Machine-learning estimates, not calculations

compound, symmetry, system, functional, remark, result
2H-MoS2, -, Mo–O defect pair (Mo_S–O_i), estimated DFT-HSE06, shallow levels aren't counted, charge-state transition level (+1/0) referenced to the VBM 0.67 eV
cubic BAs, F-43m, Mg on B's site next to Na on B's site, estimated DFT-HSE06, shallow levels aren't counted, charge-state transition level (-1/-2) under the CBM 0.63 eV
ZnO, #186, "N hopping between interstitial positions, wurtzite, 1- charge state", surrogate DFT-HSE06, -, migration barrier 1.76 eV
TiO2, #141, "Fe hopping between interstitial positions, anatase, 4+ charge state", estimated DFT-r2SCAN, -, migration barrier 1.04 eV
AlN, #186, "vanadium hopping between interstitial positions, wurtzite, 1+ charge state", ML-DFT-HSE06, -, migration barrier 2.46 eV
GaAs, F-43m, "Hf migration by the interstitial mechanism, zinc-blende, charge +1", ML-DFT-HSE06, -, migration barrier 2.09 eV
Cu2O, #224, "Zn hopping between interstitial positions, cuprite, neutral charge state", ML-DFT-HSE06, -, migration barrier 0.53 eV
BN, #216, Cl–Cl defect pair (Cl_N–Cl_i), ML-predicted DFT-HSE06, shallow levels aren't counted, charge-state transition level (+2/+1) under the CBM 3.73 eV